Crystal, Space group, Case, Method, Remark, Result
Ir(001) deposited on thortveitite-type Sc2Si2O7(110), -, -, ML-r2SCAN+rVV10, this method failed a lab check, W_sep 1.25 J m-2
a-SiO2/a-HfO2 (oxide layer: 50% Ra + 50% Sn), -, -, ML-DFT (r2SCAN), a learned potential made the glass; this method failed a lab check; the HfO2 is largely crystalline, threshold voltage shift -0.751 V
ordered CdSe0.75S0.25, R3m, -, ML-DFT (r2SCAN), -, "average lattice thermal conductivity κL at room temperature without isotope scattering (Boltzmann transport equation, r2SCAN) 6.5 W/m·K"
Ti2B, Fd-3m, "Ti migration by the vacancy mechanism, path: the easiest", ML-r2SCAN on a learned potential's paths, -, migration barrier 1.22 eV
Sr2CuAu6Al, C2/m, -, ML-DFT (r2SCAN), -, estimated energy gap 0.00 eV
InP(100) (F-43m)/Na2Se(111) (Fm-3m) junction, -, -, ML-r2SCAN+rVV10 with HSE06 band edges, -, valence-band offset (InP minus Na2Se) 1.29 eV
Ba2PbS4, I-4, -, ML-DFT (r2SCAN), -, clamped-ion permittivity ε∞ computed with the r2SCAN functional 5.77
amorphous Mg53Sb38Y9 oxynitride with 36% N, -, -, an ML model of a learned potential, -, dens. 4.34 g/cm^3
Ba0.5Pb0.5HfO3/CaZrO3 on PbSnO3(001), -, -, an ML model of a dielectric-dependent hybrid + spin-orbit coupling, this method failed a lab check, conduction-band offset (CaZrO3 minus Ba0.5Pb0.5HfO3) 1.11 eV
non-crystalline B0.38Si0.33Ge0.29O1.81, -, -, ML-DFT (r2SCAN), a learned potential made the glass, static relative permittivity 4.19
CaPd2Sb2, P4/nmm, -, ML-DFT (r2SCAN), -, bulk modulus B 84 GPa
SrZnOS, Cmcm, at 300 K, ML-DFT (r2SCAN), -, κL (isotopically pure) 3.4 W/m·K